ML-r²SCAN+rVV10 with HSE06 band edges predicts that the AgBr(100) (Fm-3m)/InGaSb2(001) (P-4m2) [zincblende (100)] interface, lattice match 2 has a valence offset (film less substrate) of -1.3 eV.
ML-DFT-r2SCAN predicts that Sr3SiO5 (space group #140) has a formation energy of -3.2 eV per atom.
ML-r²SCAN+rVV10 gives glassy La0.4Zn0.38Zr0.22ON0.28 (remark: a learned potential made the glass) a formation energy of -2.6 eV/atom.
ML-r²SCAN+U predicts that Sr9Sc3Mn7BiO30 (space group #164) has a bulk modulus of 168 GPa.